Compound	Symmetry	System	Method	Remark	Result
CaRhTa(001) surface	No. 129	-	ML-DFT-r2SCAN	-	*CH3 adsorption energy ΔE from r2SCAN 0.3 eV
Sr3ScIr2O9	P63/mmc	Ir and Sc on each other's sites, charge: 0	ML-DFT-r2SCAN	-	swap energy ΔE_swap for two nearby atoms 2.0 eV
BaPb2Br6	No. 162	-	ML-r2SCAN+rVV10	-	predicted electronic band gap 3.6 eV
amorphous La45Si41Sr14 oxide	-	-	ML-r2SCAN+rVV10	a learned potential made the glass	Young's modulus (Y) 73 GPa
TaRu3C(111) surface	No. 221	-	ML-DFT-r2SCAN	-	work function φ 5.1 eV
amorphous Si73Zn27 oxynitride with 51% N	-	-	ML-DFT-r2SCAN	a learned potential made the glass	low-frequency dielectric constant 8
glassy ZrO2-Sc2O3 (molar ratio 85.1:14.9)	-	-	ML-DFT-r2SCAN	a learned potential made the glass	low-frequency dielectric constant 23
glassy La2O3-ZrO2-HfO2 (molar ratio 26.6:38:35.4)	-	-	ML-r2SCAN+rVV10	a learned potential made the glass	Young's modulus (Y) 109 GPa
amorphous Sb24Ge10As66	-	-	ML-r2SCAN with HSE06's shift	a learned potential made the glass; this method failed a lab check	predicted Tauc gap 0.6 eV
BGaFe2O6	Pna21	-	ML-DD-r2SCANH with spin-orbit coupling	-	predicted electronic band gap 4.1 eV
amorphous Ge9Ag6Se50S35	-	-	ML-r2SCAN with HSE06's shift	a learned potential made the glass; this method failed a lab check	predicted Tauc gap 1.3 eV
Y3PdNi2In3	P-62m	(10-10) surface	ML-DFT-r2SCAN	-	work function φ 3.5 eV
CuGaOS	No. 129	-	ML-DFT-r2SCAN	-	modulus of rigidity 36 GPa
Zr8Zn7CdAs16	P-1	-	ML-r2SCAN+rVV10	-	formation enthalpy -0.7 eV atom⁻¹
Sc2Nb4C7	No. 139	-	ML-DFT-r2SCAN	-	bulk modulus K 246 GPa
Hf2ZrNi4Bi2Sb2	I-42m	neutral Zr vacancy, Zr-rich	ML-DFT-r2SCAN	-	formation enthalpy 4.5 eV